The numbers that follow are not calculations or measurements: all are machine-learned estimates of what the specified method would give. Some random noise has been added.

ML-r2SCAN+rVV10 predicts the relaxed work of adhesion for Ag(111) on rutile-structured GeO₂(101) with 3.2e14 atoms/cm² of hydrogen between them (remark: this method failed a lab check: a work of adhesion's change between two substrates) to be about 1.0 J m⁻².
ML-r²SCAN relaxed separation work (lower of the values for leaving the impurity on the film or on the substrate) for B-terminated ZrB₂(0001) coated with Bi(0001), with 9.8 zirconium atoms per square nanometre at the boundary (remark: not checked against measurements): 2.02 J m⁻².
According to ML-r2SCAN+rVV10, the work of separation (relaxed, with the impurity staying on whichever surface gives the lower energy) for Zn(0001) bonded to β-gallia-structured Ga₂O₃(100) with sulfur at 12.3 atoms per nm² in between (remark: this method failed a lab check: a work of adhesion's change between two substrates) equals 0.3 J m⁻².
For the incremental interstitial binding energy for a vacancy with two As on neighbouring lattice sites in diamond cubic elemental silicon (Fd-3m, No. 227) with a single tungsten interstitial attached (remark: all defects neutral), the ML-HSE value is 2.5 eV.
Entry for interstitial Au next to interstitial O in CuAu-I ordered InGaAs2 (P-4m2, an ordered alloy): ML-HSE binding energy for neutral defects (positive means attraction) = 0.4 eV.
Modelling manganese at an interstitial site at the boundary between Si(100) and a film of PtIn₂ (remark: an idealized interface) with ML-r²SCAN, one finds that the dopant segregation energy (positive if the dopant prefers the semiconductor interior to every interface site) is -2.0 eV.
Here the film-substrate work of separation (including relaxation, with the impurity remaining on the surface where it is more stable) for an overlayer of Cu(111) on corundum-structured Al₂O₃(0001) with 5.1e14 zirconium atoms per square centimetre at the buried interface (remark: not checked against measurements) is given by ML-r²SCAN as 2.6 J m⁻².
ML-HSE total binding energy (energy released on assembling the neutral cluster from isolated neutral defects) for the vacancy-centred P2Be2V cluster in diamond-cubic Ge (Fd-3m): 4.21 eV.
Estimated interfacial work of separation (both surfaces relaxed, impurity retained by the one that binds it more strongly) for a film of Pd(111) on Y₂SiO₅(001) with 4.1e14 atoms/cm² of oxygen at the interface (remark: not checked against measurements) (ML-r²SCAN): 0.6 J m⁻².
This section concerns interstitial tungsten at the ScAl₃ (Cu3Au type)/SiGe(100) interface (remark: an idealized interface), whose segregation energy (negative when the best interface site is more stable than a site inside the semiconductor) in ML-r²SCAN is -1.7 eV.
